compound  symmetry  system  theory  remark  result
calcium selenate  P6222  -  ML-DFT (r2SCAN)  -  static dielectric constant 7
amorphous Te89Si11 oxide  -  -  ML-r2SCAN+rVV10  a learned potential made the glass  density 5.3 g/cm³
KSb0.5Ta0.5O3–Ag0.5Na0.5TaO3 heterointerface on a (001) KTaO3 substrate  -  -  an ML model of a dielectric-dependent hybrid + spin-orbit coupling  this method failed a lab check  electron barrier from the first layer into the second -0.6 eV
Cmcm scandium monosilicide (111) deposited on F-43m indium antimonide (110)  -  -  ML-r2SCAN+rVV10  this method failed a lab check  work of separation 1.0 J/m²
glassy Si0.64Sc0.26Mg0.1O1.4N0.25  -  -  ML-DFT (r2SCAN)  a learned potential made the glass  formation energy -2.8 eV/atom
Cu2CdGeTe2Se2  Fmm2  substitutional Sb on the Ge site  ML-hybrid DFT (HSE06)  further charges may be stable  transition level above valence band (+1/0) 0.5 eV
divanadium carbide contact to zinc selenide (001)  -  -  ML-DFT (r2SCAN)  -  interface energy 1.4 J/m²
glassy ZrO2-Al2O3-La2O3 (14.7 mol% Al2O3 and 13.5 mol% La2O3, balance ZrO2)  -  -  ML-r2SCAN+rVV10  a learned potential made the glass  density 5.3 g/cm³
cobalt aluminide contact to H-terminated diamond(111)  -  -  ML-DFT (r2SCAN)  -  interface energy 1.1 J/m²
scandium carbide Sc5C2  R-3m  (10-17)-oriented surface  ML-DFT (r2SCAN)  -  surface energy 1.3 J/m²
HfCrAl5  Cmmm  -  ML-DFT (r2SCAN)  -  shear modulus 73 GPa
AgNpH2Br8  P31m  -  ML-r2SCAN+rVV10  -  hole mass 5 m_e